Estimated by a model fitted to DFT

Cd (0001)/BaSO$_4$ (100) interface by surrogate r2SCAN+rVV10 (remark: this method failed a lab check: a work of adhesion's change between two substrates) => ideal work of separation (W$_{sep}$) 0.36 J/m²
C2/m TaAs2(20-1) on P63/mcm Zr5Al3C(10-10) by surrogate r2SCAN+rVV10 => separation work 2.94 J/m²
RbNdS$_2$ (10$\bar{1}$4) with a LaMg$_2$ (100) overlayer by surrogate r2SCAN+rVV10 (remark: this method failed a lab check: work of separation) => separation work 0.88 J/m²
NaErS$_2$ (0001) with an Au (111) overlayer by surrogate r2SCAN+rVV10 (remark: this method failed a lab check: work of separation) => separation work 0.45 J/m²
Ag$_2$ZnSnS$_4$ (001) with a CuSbS$_2$ (001) overlayer by surrogate r2SCAN+rVV10 => separation work 0.57 J/m²
AlGaN$_2$ (100) [wurtzite (11-20)] with an InGaP$_2$ (100) [zincblende (110)] overlayer by surrogate r2SCAN+rVV10 => separation work 1.34 J/m²
Pmmn RuB2(110) on Fm-3m CaS(100) by surrogate r2SCAN+rVV10 (remark: this method failed a lab check: work of separation) => separation work 0.92 J/m²
P-4m2 InGaSb2(001) [zincblende (100)] on Fm-3m CsF(100) by surrogate r2SCAN+rVV10 => separation work 0.35 J/m²